crystal	space group	method	compression modulus [GPa]
HfPdS₃	R-3	ML-r2SCAN+rVV10	80